Estimates for ideal, clean interfaces

Task: estimate the ML-r²SCAN+rVV10 result for hexagonal Co(0001)/Ru₄Si₃(010).
Answer: work of separation 4.38 J/m²

Task: estimate the ML-r²SCAN+rVV10 result for the lithium niobate-structured LiNbO₃(11−20)–Bi(0001) interface (remark: this method failed a lab check: a work of adhesion's change between two substrates).
Answer: work of separation 0.29 J/m²

Task: estimate the ML-r²SCAN+rVV10 result for I41/a SrZnF4(001) on Fd-3m La2Sn2O7(100).
Answer: work of separation 0.92 J/m²

Q: What does ML-r²SCAN+rVV10 give for P42/mnm SnO2(101) on I4/mmm Sr4P2O(101)?
A: The work of separation is 1.74 J/m².

Task: estimate the ML-r²SCAN+rVV10 result for Fm-3m NbN(100) on Cmcm ZrSi2(010).
Answer: work of separation 2.52 J/m²

Task: estimate the ML-r²SCAN+rVV10 result for Ta(100)/trigonal SiO₂(01-11) (remark: this method failed a lab check: work of separation).
Answer: work of separation 2.77 J/m²

Task: estimate the ML-r²SCAN+rVV10 result for Pt₂Ge(10-11)/SrPd₅(10-10).
Answer: work of separation 3.13 J/m²

Task: estimate the ML-r²SCAN+rVV10 result for P-6m2 MoP(10-11) on R-3m Sb(0001).
Answer: work of separation 1.54 J/m²

Task: estimate the ML-r²SCAN+rVV10 result for IrSi(101)/MnAl(001).
Answer: work of separation 3.66 J/m²

Task: estimate the ML-r²SCAN+rVV10 result for Pt(100)/KLaO₂(0001) (remark: this method failed a lab check: work of separation).
Answer: work of separation 0.69 J/m²

Q: What does ML-r²SCAN+rVV10 give for MoP(10-10)/VB(010)?
A: The work of separation is 4.26 J/m².

Q: What does ML-r²SCAN+rVV10 give for FeSe₂(010)/ScAlO₃(100)?
A: The work of separation is 1.06 J/m².

Q: What does ML-r²SCAN+rVV10 give for Ni(111)/LaSb(100)?
A: The work of separation is 2.36 J/m².

Task: estimate the ML-r²SCAN+rVV10 result for AuSn(10-11)/Te₂SO₇(010) (remark: this method failed a lab check: work of separation).
Answer: work of separation 0.23 J/m²

Q: What does ML-r²SCAN+rVV10 give for P6422 TaSi2(0001) on P42/mnm MoO2(100)?
A: The work of separation is 2.05 J/m².

Task: estimate the ML-r²SCAN+rVV10 result for LaSe(100)/BaSe(100) (remark: this method failed a lab check: work of separation).
Answer: work of separation 0.49 J/m²

Q: What does ML-r²SCAN+rVV10 give for YScO₃(100)/NdScO₃(100)?
A: The work of separation is 3.11 J/m².

Task: estimate the ML-r²SCAN+rVV10 result for Ti₂O(0001)/AlB₂(0001).
Answer: work of separation 7.36 J/m²

Task: estimate the ML-r²SCAN+rVV10 result for MoSi₂(101)/As₂O₅(101) (remark: this method failed a lab check: work of separation).
Answer: work of separation 2.83 J/m²

Task: estimate the ML-r²SCAN+rVV10 result for LaPt₂(100)/Ba₄Sb₂O(001) (remark: this method failed a lab check: work of separation).
Answer: work of separation 1.5 J/m²

Task: estimate the ML-r²SCAN+rVV10 result for Pa-3 PdSb2(111) on R-3m TlSbTe2(0001) (remark: this method failed a lab check: work of separation).
Answer: work of separation 1.01 J/m²

Task: estimate the ML-r²SCAN+rVV10 result for K(100)/GaP(110) (remark: this method failed a lab check: work of separation).
Answer: work of separation 0.84 J/m²

Task: estimate the ML-r²SCAN+rVV10 result for P63/mmc Nb2AlC(0001) on P63/mmc TaS2(0001).
Answer: work of separation 3.02 J/m²

Q: What does ML-r²SCAN+rVV10 give for HfB₂(10-11)/BaGeO₃(001) (remark: this method failed a lab check: work of separation)?
A: The work of separation is 1.25 J/m².